Properties predicted by machine learning (not calculations).

(111) Bi2Hf3 surface (P4/mbm)
functional: ML-PBEsol
work function: 3.9 eV

(001) As7Cr3Zn surface (C2/m)
functional: ML-r2SCAN
work function: 4.8 eV

CuAl/SiGe(100) metal-semiconductor junction
functional: ML-r2SCAN with HSE06 band edges
remark: this method failed a lab check
electron barrier: 0.7 eV

Cs2LiAlAs2 (P-4m2), Sr on Cs's site, in the growth that favours it most
functional: ML-r2SCAN+rVV10 with HSE06 band edges
remark: further charges may be stable
formation energy with Fermi level in mid gap: 0.7 eV

InP (F-43m), Cu on In's site
functional: an ML model of the study of a defect (r2SCAN+rVV10, against HSE06's band edges)
remark: further charges may be stable
defect's formation energy in mid-gap, under the growth that favours it: 1.6 eV

Au3Ga4Lu6O23Sc3 (R-3)
functional: ML-r2SCAN
mean electron mass: 5 m_e

CuTe2H (C2221)
functional: ML-r2SCAN+rVV10
remark: without LO-TO splitting
top optical phonon: 1737 cm-1

NaTa0.25Nb0.75O3/KNbO3 on K0.5Ag0.5NbO3(001)
functional: an ML model of a dielectric-dependent hybrid+SOC
remark: this method failed a lab check
hole barrier from the first layer into the second: 0.0 eV

AsGa3V12 (P4/nmm)
functional: ML-r2SCAN
energy of formation: -0.3 eV/atom

crystalline Ir3Ni on top of a-HfO2, with 2 interfacial O atoms per nm²
functional: ML-r2SCAN
remark: a learned potential made the glass
unrelaxed work of separation: 1.7 J/m²

(111) Se5Sn2Sr3 surface (C2)
functional: ML-r2SCAN+rVV10
ionization energy: 4.3 eV

Y10MgAl3 (P63/mmc)
functional: ML-r2SCAN
energy of formation: -0.2 eV/atom